ML estimates for materials that may not exist (not calculations)

When Sr3P2H4 in C2/m is calculated with ML-DFT-r2SCAN, the effective mass (holes) is 0.8 m_0.
We ran ML-r2SCAN+rVV10 on Tl8Ge4HCl7 in Immm and found that its effective mass (holes) is 0.26 m_0.